Approximate values from a learned model for known or invented materials (not first-principles results):

YNi4Al (Cmmm, No. 65); ML-DFT (r2SCAN); intraband plasma frequency 4.14 eV
SnIrO4 (Cmmm, No. 65); ML-DFT (r2SCAN); intraband plasma frequency 1.36 eV
BaRhZnIn (R3m, No. 160); ML-DFT (r2SCAN); intraband plasma frequency 4.22 eV
Ba2Zn3Pd (Cm); ML-DFT (r2SCAN); intraband plasma frequency 3.22 eV
CaY2AlGa4Pt2 (Amm2, No. 38); ML-DFT (r2SCAN); intraband plasma frequency 3.51 eV
Sn4SbTe3 (P1, No. 1); ML-r2SCAN+rVV10; intraband plasma frequency 3.54 eV
Zr5Ti30Sb8P12 (P4/n, No. 85); ML-DFT (r2SCAN); intraband plasma frequency 1.81 eV
Fr3Nb12Pt2O18F5 (R-3m); ML-r2SCAN, from the Fermi surface; directionally averaged Drude plasma energy 1.25 eV
RhIr2Pt2 (P63/m); ML-DFT (r2SCAN); intraband plasma frequency 5.94 eV
CaIr2Ga2 (Fddd); ML-DFT (r2SCAN); intraband plasma frequency 1.26 eV
Sc8RuRh2 (C2/m, No. 12); ML-DFT (r2SCAN); intraband plasma frequency 2.03 eV
CaLa2Sc8CuNi4Pd4 (P-1); ML-DFT (r2SCAN); intraband plasma frequency 2.26 eV
SrMgCu2Ga2 (P-3m1, No. 164); ML-DFT (r2SCAN); intraband plasma frequency 5.44 eV
ZrTaCo2 (Cmcm, No. 63); ML-DFT (r2SCAN); intraband plasma frequency 2.93 eV
Ca3CoGa3 (C2/m, No. 12); ML-DFT (r2SCAN); intraband plasma frequency 2.23 eV
GaSn6GeAs8 (Pm-3m); ML-DFT (r2SCAN); intraband plasma frequency 6.67 eV
LaPdAgIn (R3m, No. 160); ML-DFT (r2SCAN); intraband plasma frequency 4.54 eV
V2NbC3 (C2/m, No. 12); ML-DFT (r2SCAN); intraband plasma frequency 4.92 eV
Zr4Ga3Fe3GeP7 (Amm2, No. 38); ML-DFT (r2SCAN); intraband plasma frequency 2.14 eV
Sr8Al12In15Cu3 (P-4m2, No. 115); ML-DFT (r2SCAN); intraband plasma frequency 3.68 eV
TiCr3Ga4 (Pmn2_1, No. 31); ML-DFT (r2SCAN); intraband plasma frequency 1.74 eV
BaHfRh2 (Cmmm, No. 65); ML-DFT (r2SCAN); intraband plasma frequency 3.61 eV
Bi2S3F (Pn-3m, No. 224); ML-r2SCAN+rVV10, from the Fermi surface; directionally averaged Drude plasma energy 2.94 eV
WRuB6 (Imm2, No. 44); ML-DFT (r2SCAN); intraband plasma frequency 3.54 eV